# Output of a DFT surrogate for known or invented materials

Crystal & Symmetry & Method & Result \\
\hline
Bi$_{6}$Cu$_{2}$Ac$_{3}$K$_{9}$S$_{19}$ & C2/m, No. 12 & ML-r²SCAN+rVV10 shifted to the HSE06 gap & direct absorption at 589 nm 0 per μm \\
CrAg$_{3}$Cl$_{2}$F$_{6}$ & C2/m, No. 12 & ML-r²SCAN+U & spin polarisation at Fermi level 92 % \\
TcZnCsO$_{4}$ & Imm2, No. 44 & ML-HSE06 & estimated least direct gap 2.6 eV \\
Ag2TeP2Se4S & P3m1 & ML-r²SCAN+rVV10 & Debye temperature of the mean phonon frequency 318 K \\
Mg$_{4}$SrSi$_{3}$ & P4/mmm, No. 123 & ML-r²SCAN & elastic constant (C13) 27 GPa \\
LaPd6Te2 & I4mm & ML-r²SCAN & interband ε2 (5 eV) 7.4 \\
LaSc2Mg3Ir2Pt & Amm2 & ML-r²SCAN & transverse sound speed 2.0 km/s \\
GaInTe & I4$_{1}$md, No. 109 & ML-r²SCAN+rVV10 & reflectance (dip in reflectance) 49 % \\
CoScC$_{3}$ & I4/mmm, No. 139 & ML-r²SCAN & Debye temperature 659 K \\
Ag$_{6}$BeSb$_{4}$ & P$\bar{6}$, No. 174 & ML-r²SCAN & resistivity times mean free path along worst axis 26 ×10⁻¹⁶ Ω m² \\
La2Pd2Cu & Fdd2 & ML-r²SCAN & daylight through a 10 nm film 32 % \\
strontium orthoplumbate (Sr$_{2}$PbO$_{4}$) & R$\bar{3}$, No. 148 & ML-r²SCAN & elastic constant (C44) 26 GPa \\
Ni$_{2}$TaSe$_{2}$ & Pnma, No. 62 & ML-r²SCAN & magnetic moment 0.00 μB per atom \\
Nb$_{2}$CeTe$_{4}$ & C2/m, No. 12 & ML-r²SCAN & estimated band gap with spin-orbit coupling 0.0 eV \\
PtBaSi$_{4}$ & P2, No. 3 & ML-r²SCAN & mean sound speed 3.2 km/s \\
Sc$_{5}$CuS$_{8}$ & F$\bar{4}$3m, No. 216 & ML-r²SCAN & largest thickness coupling k2 0.0 % \\